ML estimates (not calculations)

Compound & Space group & Method & Electron band mass [m0] \\
\hline
AgZn3InS5 & P1 & ML-r2SCAN+rVV10 & 0.202 \\
trigonal C$_3$CoTa$_2$O$_9$ & P-3m1 & ML-r2SCAN+U & 3.1 \\
triclinic S$_8$H$_{24}$N$_6$NiO$_4$ & P-1 & ML-r2SCAN+rVV10 & 9.1 \\
rhombohedral KScCr$_2$O$_8$ (potassium scandium chromium oxide) & R-3 & ML-r2SCAN+rVV10, without spin-orbit coupling, over all directions & 2.56 \\
cubic BaSiF$_6$ & F-43m & ML-r²SCAN & 0.56 \\
MnCr2TiO6 & R-3m & ML-r2SCAN+U & 3.5 \\
Na3Pt7AuS11 & Pmn21 & ML-r²SCAN & 0.65 \\
rhombohedral Rb$_6$WO$_6$ (rubidium tungsten oxide) & R-3 & ML-r²SCAN & 0.58 \\
orthorhombic Li$_3$Cu$_2$Cl$_7$ (lithium copper chloride) & Ccce & ML-r2SCAN+rVV10 & 6.9 \\
Na4MoO5 & P-1 & ML-r²SCAN & 9.6 \\
Ge2SeS & P21/c & ML-r²SCAN & 0.38 \\
monoclinic W$_2$(PO$_4$)$_3$ & P2$_1$/c & ML-r2SCAN+U & 7.6 \\